Machine-learning estimates, not calculations

C [Fd-3m], Si on C's site next to interstitial Be; ML-estimated HSE; E_b (> 0 is attractive) for Si_C (q = 0) + Be_i (q = 0) -> (Si_C–Be_i) (q = 0) 0.08 eV
3C-carborundum [#216], chlorine–vacancy pair moving on the silicon sublattice, charge state -1; ML-predicted HSE; migration barrier 4.84 eV
zinc-blende GaAs [F-43m], Fe on Ga's site next to interstitial F; ML-estimated HSE (remark: shallow levels aren't counted); (-/2-) double acceptor level above the valence band 0.88 eV
InGaZnO4 [P2/m], Ba on Ga's site next to F on O's site, an ordered alloy; ML-predicted HSE; E_b (> 0 is attractive) for Ba_Ga (q = +1) + F_O (q = +1) -> (Ba_Ga–F_O) (q = +2) 0.36 eV
β-trisilicon tetranitride, interstitial nitrogen paired with substitutional boron on the silicon site; estimated HSE; E_b (> 0 is attractive) for neutral pair from neutral constituents 2.88 eV
monoclinic HfO2 [P21/c], Nb on Hf's site next to interstitial Li; surrogate HSE; E_b (> 0 is attractive) for Fermi level at the conduction band minimum 0.12 eV
CuAu-I ordered In0.5Ga0.5As [#115], lithium interstitial paired with the beryllium interstitial, ordered alloy phase; surrogate HSE; E_b (> 0 is attractive) for Be_i (q = +2) + Li_i (q = +1) + 2 e⁻ -> (Be_i–Li_i) (q = +1) -0.14 eV
beta-gallium sesquioxide, substitutional molybdenum on the gallium site paired with substitutional chlorine on the oxygen site; surrogate HSE; E_b (> 0 is attractive) for Fermi level in the middle of the gap -0.56 eV
monoclinic ZrO2 [P21/c], Cl on O's site next to Hf on Zr's site; ML-HSE; E_b (> 0 is attractive) for Cl_O (q = -1) + Hf_Zr (q = 0) -> (Cl_O–Hf_Zr) (q = -1) 0.16 eV
argutite (germanium(IV) oxide), beryllium interstitial paired with substitutional arsenic on the germanium site; surrogate HSE (remark: shallow levels aren't counted); (3+/+) transition level below the conduction band 1.44 eV
wurtzite gallium mononitride [#186], manganese interstitial paired with substitutional fluorine on the nitrogen site; ML-predicted HSE; E_b (> 0 is attractive) for F_N (q = +1) + Mn_i (q = 0) -> (F_N–Mn_i) (q = +1) 1.04 eV
wurtzite ZnO [P63mc], Ag on Zn's site next to Ti on Zn's site; surrogate HSE; E_b (> 0 is attractive) for Fermi level at the conduction band minimum 0.85 eV
diamond cubic Si [Fd-3m], interstitial H next to interstitial Mn; ML-estimated HSE; E_b (> 0 is attractive) for H_i (q = 0) + Mn_i (q = +1) -> (H_i–Mn_i) (q = +1) 1.93 eV
ordered Hf0.5Zr0.5O2 [#7], substitutional manganese on the hafnium site paired with substitutional carbon on the oxygen site, ordered alloy phase; estimated HSE; E_b (> 0 is attractive) for C_O (q = +6) + Mn_Hf (q = -1) -> (C_O–Mn_Hf) (q = +5) 2.58 eV
hexagonal lanthanum sesquioxide [#164], interstitial bromine diffusion, charge state -1; ML-predicted r²SCAN; migration barrier 0.9 eV
rutile SnO2 [P42/mnm], F on O's site next to interstitial vanadium (V, which isn't a vacancy); surrogate HSE; E_b (> 0 is attractive) for F_O (q = +1) + vanadium_i (q = 0) + e⁻ -> (F_O–vanadium_i) (q = 0) 0.22 eV
wurtzite aluminium nitride [#186], substitutional zinc on the aluminum site paired with substitutional iodine on the nitrogen site; ML-HSE (remark: shallow levels aren't counted); (2+/+) double donor level above the valence band 0.08 eV
germanium-I, substitutional tin dopant paired with a substitutional silicon dopant; ML-predicted HSE; E_b (> 0 is attractive) for neutral pair from neutral constituents 0.01 eV
zinc-blende cadmium(II) telluride [#216], interstitial tin diffusion, charge state 0; ML-predicted r²SCAN; migration barrier 0.63 eV
sapphire (aluminum(III) oxide), substitutional phosphorus on the aluminum site paired with substitutional gallium on the aluminum site; ML-estimated HSE (remark: shallow levels aren't counted); (4-/6-) transition level above the valence band 8 eV
rhombohedral perovskite lanthanum aluminium oxide, substitutional strontium on the lanthanum site paired with substitutional sulfur on the oxygen site; estimated HSE; E_b (> 0 is attractive) for S_O (q = 0) + Sr_La (q = -1) -> (S_O–Sr_La) (q = -1) 0.07 eV
bixbyite diindium trioxide [#206], interstitial titanium diffusion, charge state +2; surrogate r²SCAN; migration barrier 1.61 eV
cubic boron monoarsenide [#216], substitutional tantalum on the boron site paired with substitutional fluorine on the arsenic site; ML-estimated HSE (remark: shallow levels aren't counted); (-/2-) double acceptor level below the conduction band 0.13 eV